Values estimated by a neural network for possibly hypothetical materials (not simulated directly).

Compound, Space group, System, Functional, Remark, Result
Na3Ca2BiO6, "P3, no. 143", "O_i, at the chemical potential limit most favorable to the defect", ML-r2SCAN with HSE06 band edges, further charges may be stable, formation energy with Fermi level in mid gap 2.02 eV
"a-Se-Sb-Si-As (14 at.% Sb, 12 at.% Si and 6 at.% As, balance Se)", -, -, an ML model of a learned potential, -, density 4.18 g/cm³
Hf5Ga3 on InAlAs2(001), -, -, ML-r2SCAN, -, interface energy -0.02 J/m²
In0.4375Ga0.5625P/In0.25Ga0.75Sb heterojunction (substrate: GaAs0.375P0.625(001)), -, -, ML-HSE06 + SOC, this method failed a lab check, hole barrier from the first layer into the second -1.72 eV